ML estimates:

Calculations on a (100) slab of SI2 (sulfur diiodide) (P2_1/c) (from the bulk band edges) with ML-r²SCAN+rVV10 yield an ionization potential of 6.01 eV. Calculations on the interface of Al0.0625Ga0.9375As0.5P0.5 with Al0.5Ga0.5As0.9375Sb0.0625 on GaAs(001) with ML-HSE06 + SOC (remark: this method failed a lab check) yield a hole barrier from the first layer into the second of -0.04 eV. With ML-r²SCAN with HSE06's shift, we obtain for melt-quenched amorphous tellurium tantalum oxide (Ta/(Te+Ta) = 0.18) (remark: a learned potential made the glass; this method failed a lab check) an estimated Tauc gap of 3.62 eV. Calculations on Ca3CoO2 (P4_2/mnm) with ML-r²SCAN yield a bulk modulus of 77 GPa. Calculations on a (10-11) slab of BaP2O6 (barium metaphosphate) (P-31m) with ML-r²SCAN yield a surface energy of 0.42 J/m2. With ML-r²SCAN+rVV10 with HSE06 band edges, we obtain for a N atom occupying an O lattice site in Al2O5Te (Aem2) (remark: further charges may be stable) a transition level above valence band (0/-1) of 1.88 eV. Calculations on a (111)-oriented P7Sr9 surface (Aea2) with ML-r²SCAN+rVV10 yield an ionization potential of 2.36 eV. With ML-r²SCAN, we obtain for melt-quenched amorphous bismuth hafnium zirconium oxide (Hf/(Bi+Hf+Zr) = 0.25, Zr/(Bi+Hf+Zr) = 0.19) (remark: a learned potential made the glass) a static dielectric constant of 24.5. Calculations on melt-quenched amorphous aluminum scandium silicon oxide (Sc/(Al+Sc+Si) = 0.23, Si/(Al+Sc+Si) = 0.15) with ML-r²SCAN (remark: a learned potential made the glass) yield a formation energy of -3.22 eV/atom. With ML-RPBE, we obtain for a (101)-oriented BaPRh2Sn surface (I4mm) an adsorption energy of OH by RPBE of -0.70 eV. With ML-r²SCAN+rVV10 with HSE06 band edges, we obtain for tetragonal Cu2HgGeS4(001) covered by cubic LuS(100) (remark: this method failed a lab check) an electron barrier of 0.36 eV. With ML-r²SCAN, we obtain for CaNi2 (Fd-3m) a shear modulus of 43.9 GPa.